ML estimates for materials that may not exist (not calculations).

[ML-r²SCAN] copper containing dissolved gallium at 650 kelvin: free energy of segregation to grain boundaries = -0.2 eV
[ML-HSE06, on the structure from r²SCAN+rVV10] BiSbS₃ [No. 11]: electronic permittivity in HSE06 = 11
[ML-r²SCAN+rVV10] Cs₃Li₃Sc₂GaF₁₅ [No. 2]: hole mass = 27 m_e
[ML-r²SCAN] Hf3Si2 on SiGe(110): interface energy = 1.1 J/m²